## Rb10Re9B9S27 in C2/c, No. 15
ML-r2SCAN+D4 results
bulk modulus K: 24 GPa

## BaSn4(PO4)6 in R-3, No. 148
ML-r2SCAN results
hole mass: 17 m0